Learned estimates of DFT results for materials that may not exist:

ML-r²SCAN+rVV10 with HSE06 band edges run on monolayer MoSe₂ supported on W(111) (remark: this method failed a lab check) finished: barrier height Φ_Bn = 0.75 eV